Surrogate-model predictions

Pd(001) on LiAlO2(100) (γ-LiAlO2 structure) was studied in ML-predicted r²SCAN+rVV10 (remark: this method failed a lab check: a work of adhesion's change between two substrates), where its work of separation W_sep equals 0.81 J m-2.
P4/mmm TiAl(001) on P63/mmc CuS(0001) was studied in ML-predicted r²SCAN+rVV10, where its work of separation W_sep equals 5.17 J m-2.
Within ML-predicted r²SCAN+rVV10, C(0001) (graphite structure) with a Co(0001) overlayer (remark: this method failed its lab check) is found to have a work of separation W_sep of 0.3 J m-2.
HfSe3(001) deposited on CuGaS2(110) was studied in ML-predicted r²SCAN+rVV10, where its work of separation W_sep equals 0.39 J m-2.
Within ML-predicted r²SCAN+rVV10, PtAl(110) deposited on HfRu(110) is found to have a work of separation W_sep of 3.8 J m-2.
Within ML-predicted r²SCAN+rVV10, LaScO3(010) (orthorhombic perovskite type) with a Mg(0001) overlayer (remark: this method failed a lab check: a work of adhesion's change between two substrates) is found to have a work of separation W_sep of 1.45 J m-2.
Within ML-predicted r²SCAN+rVV10, LiTl(111) deposited on Pt(110) is found to have a work of separation W_sep of 3.52 J m-2.
Within ML-predicted r²SCAN+rVV10, Pm-3m ZrRh3(111) on Fd-3m LaRh2(111) is found to have a work of separation W_sep of 3.69 J m-2.
Within ML-predicted r²SCAN+rVV10, Cu2S(101) deposited on CdTe(110) is found to have a work of separation W_sep of 0.41 J m-2.
CsPbCl3(100) deposited on GaP(110) was studied in ML-predicted r²SCAN+rVV10, where its work of separation W_sep equals 0.49 J m-2.
Cu(100) deposited on MgMoN2(0001) was studied in ML-predicted r²SCAN+rVV10 (remark: this method failed a lab check: work of separation), where its work of separation W_sep equals 2.16 J m-2.
Ni3B(001) deposited on YNi2(100) was studied in ML-predicted r²SCAN+rVV10, where its work of separation W_sep equals 4.34 J m-2.
Within ML-predicted r²SCAN+rVV10, MgB9N(10-11) deposited on SrWO4(101) is found to have a work of separation W_sep of 1.24 J m-2.
Within ML-predicted r²SCAN+rVV10, ErMg(100) deposited on Ni3Se2(10-11) is found to have a work of separation W_sep of 3.02 J m-2.
Within ML-predicted r²SCAN+rVV10, PdCoO2(01-12) deposited on Nb2Se3(10-1) is found to have a work of separation W_sep of 0.66 J m-2.
Within ML-predicted r²SCAN+rVV10, CoSi(100) deposited on CaS(100) (remark: this method failed a lab check: work of separation) is found to have a work of separation W_sep of 0.84 J m-2.
Within ML-predicted r²SCAN+rVV10, PtS2(0001) deposited on Ge(111) is found to have a work of separation W_sep of 0.68 J m-2.
HfSi2(001) deposited on MoP(10-11) was studied in ML-predicted r²SCAN+rVV10, where its work of separation W_sep equals 3.33 J m-2.
R-3m Ti8C5(0001) on C2/c CaAl4O7(110) was studied in ML-predicted r²SCAN+rVV10 (remark: this method failed a lab check: work of separation), where its work of separation W_sep equals 2.45 J m-2.
CoGe(100) deposited on Xe(111) was studied in ML-predicted r²SCAN+rVV10 (remark: this method failed a lab check: work of separation), where its work of separation W_sep equals 0.28 J m-2.
TiGa3(001) deposited on ZrW2(110) was studied in ML-predicted r²SCAN+rVV10, where its work of separation W_sep equals 4.02 J m-2.
NbPd3(112) deposited on Hf(10-11) was studied in ML-predicted r²SCAN+rVV10, where its work of separation W_sep equals 4.26 J m-2.
cubic TaN(100) deposited on SnO2(100) was studied in ML-predicted r²SCAN+rVV10 (remark: this method failed a lab check: work of separation), where its work of separation W_sep equals 3.05 J m-2.
Within ML-predicted r²SCAN+rVV10, Fm-3m Ir(111) on I-42d CuInS2(110) (remark: this method failed a lab check: work of separation) is found to have a work of separation W_sep of 1.86 J m-2.